Machine-learning estimates for real and hypothetical materials.

Compound & Space group & Case & Method & Remark & Result \\
\hline
Dy₂MoO₆ (010) & Pmn2₁, #31 & - & ML-DFT-r2SCAN & 4f levels left out & ionization potential (IP) 7.0 eV \\
AgZn on Si(001), with segregated Ba & - & - & ML-r2SCAN with HSE06 band edges & this method failed a lab check & electron barrier height 0.4 eV \\
Sc3Cu2Au & P-3m1 & - & ML-DFT-r2SCAN & - & predicted band-gap energy 0.0 eV \\
LiBaAgSiS₄ & I4̄, #82 & As_S, under the most favorable growth conditions for the defect & ML-r2SCAN+rVV10 with HSE06 band edges & further charges may be stable & defect formation energy E^f for a mid-gap Fermi level 1.3 eV \\
amorphous P32Cu28Al21B19 oxide & - & - & ML-r2SCAN+rVV10 & a learned potential made the glass & formation energy E_f -2.4 eV atom⁻¹ \\
Sc in Ni at 900 K & - & - & ML-DFT-r2SCAN & - & GB segregation free energy -0.9 eV \\
Y₂Zr₂S₇ & Cmcm, #63 & - & ML-HSEsol & - & electronic dielectric constant 7.9 \\
hexagonal CdS(0001)A on top of Ba₂ZnAs₂(010) & - & - & ML-r2SCAN+rVV10 & this method failed a lab check & work of separation 1.0 J m-2 \\
BaTe(100) with an IrGe(011) overlayer & - & - & ML-r2SCAN+rVV10 with HSE06 band edges & this method failed a lab check & electron barrier height 0.8 eV \\
BeGeO₃ & R3̄c, #167 & - & ML-DFT-r2SCAN & - & orientation-averaged linear expansion coefficient α(300 K) 6 ppm/K \\
W(110) on Sr-ended SrSnO3(010) (orthorhombic perovskite structure) & - & - & ML-r2SCAN+rVV10 & this method failed a lab check & work of separation 1.2 J m-2 \\
HfCrAuAl & F-43m & - & ML-DFT-r2SCAN & - & ΔE_f -0.3 eV atom⁻¹ \\
amorphous Hf51Si23Ti23La3 oxide & - & - & ML-DFT-r2SCAN & a learned potential made the glass & zero-frequency dielectric constant 16 \\
Ir₂S & P4/nmm, #129 & - & ML-DFT-r2SCAN & - & incompressibility 135 GPa \\
HfO₃ (001) & P2₁/m, #11 & - & an ML model of the study of adsorption in HSE06+D4 (starting from r2SCAN's structures) & - & H adsorption energy (HSE06+D4) 0.1 eV \\
PbZnSe2 & Pmn21 & - & ML-r2SCAN+rVV10 & - & modulus of elasticity in shear 19 GPa \\
Zr₄Zn₈CuNi₇Ir₂ (21̄1̄3) & P31m, #157 & - & ML-DFT-r2SCAN & - & surface energy σ 1.8 J m-2 \\
BaLaSi₄Rh₄ & P2/m, #10 & - & ML-DFT-r2SCAN & - & predicted band-gap energy 0.0 eV \\
Cu₂Ni₄BW₂ (001) & I4mm, #107 & - & ML-DFT-r2SCAN & - & surface energy σ 2.2 J m-2 \\
Cs₂GdBr₅ (001) & Pnma, #62 & - & ML-r2SCAN+rVV10 & - & ionization potential (IP) 6.2 eV \\
a-Si₀.₀₄As₀.₀₉Sb₀.₈₁Te₀.₀₆ & - & - & ML-DFT-r2SCAN & a learned potential made the glass & zero-frequency dielectric constant 36 \\
Ru(0001) contact to monolayer SnS & - & - & ML-r2SCAN+rVV10 & - & work of adhesion W_adh for rigid separation 2.3 J m-2 \\
Mg₁₄Sc₇O₂₂F₉ (210) & Pm3̄m, #221 & - & ML-DFT-r2SCAN & - & surface energy σ 1.4 J m-2 \\
ZrTaPt & P4/nmm, #129 & migration of the platinum vacancy, path: the easiest & ML-r2SCAN on a learned potential's paths & - & migration energy barrier 1.7 eV \\